# Neural-network predictions for possibly hypothetical materials

Y2Tl2Be [C2/m]; ML-r²SCAN; E_form: -0.37 eV/atom
Rh3Tl5Sm2Se10 [R-3m]; ML-GGA-PBEsol; E_form: -0.75 eV/atom
PtZrSc2O [P4/mmm]; ML-r²SCAN; E_form: -1.79 eV/atom
NiHfN2 [Amm2]; ML-r²SCAN; E_form: -0.99 eV/atom